Crystal; Space group; Functional; Remark; Result
film of orthorhombic perovskite KNbO3(010) on hexagonal NbN(10-12), coincidence cell 3; -; ML-r²SCAN+rVV10; this method failed a lab check; work of separation 2.34 J/m²
K2ZnBr4; I-4; ML-r²SCAN+rVV10; -; energy of formation -1.59 eV/atom
a-C0.46N0.54 (density 1.543 g/cm³); -; ML-r²SCAN+rVV10; a learned potential made the glass; Young's modulus 49.2 GPa
strontium calcium molybdenum oxide (Sr2CaMoO6); C2/m, No. 12; ML-r2SCAN; -; energy of formation -2.92 eV/atom